Surrogate-model predictions

## zinc-blende ZnTe (space group F4̄3m), vacancy-assisted diffusion of substitutional Ge on Zn sites, q=-2
surrogate DFT-r2SCAN results
migration barrier: 1.6 eV

## 3C-SiC (space group F4̄3m), Mn interstitial migration, q=+3
ML-DFT-r2SCAN results
migration barrier: 3.3 eV

## YF3 (space group Pnma), S migration by the interstitial mechanism, orthorhombic, charge +2
estimated DFT-r2SCAN results
migration barrier: 1.16 eV

## diamond-cubic C (space group Fd3̄m), vacancy-assisted diffusion of substitutional Bi on C sites, q=+1
ML-DFT-r2SCAN results
migration barrier: 11 eV

## zinc-blende ZnSe (space group F4̄3m), vacancy-assisted diffusion of substitutional W on Zn sites, q=-1
ML-estimated DFT-r2SCAN results
migration barrier: 1.76 eV

## Sc2O3 (space group Ia-3), F migration by the interstitial mechanism, bixbyite, charge +1
surrogate DFT-r2SCAN results
migration barrier: 2.31 eV

## AlAs (space group F-43m), Br migration by the interstitial mechanism, zinc-blende, charge +1
ML-estimated DFT-HSE06 results
migration barrier: 1.38 eV

## hexagonal BN (space group P6₃/mmc), Al interstitial migration, q=0
surrogate DFT-r2SCAN results
migration barrier: 0.34 eV

## α-quartz GeO₂ (space group P3₁21), Mn interstitial migration, q=0
surrogate DFT-r2SCAN results
migration barrier: 0.37 eV

## rhombohedral YOF (space group R3̄m), S interstitial migration, q=0
estimated DFT-r2SCAN results
migration barrier: 1.05 eV

## CaF2 (space group Fm-3m), N migration by the interstitial mechanism, fluorite-type, charge 0
estimated DFT-r2SCAN results
migration barrier: 0.89 eV

## fluorite-type NiSi₂ (space group Fm3̄m), vacancy-assisted diffusion of substitutional Be on Si sites
estimated DFT-r2SCAN results
migration barrier: 1.58 eV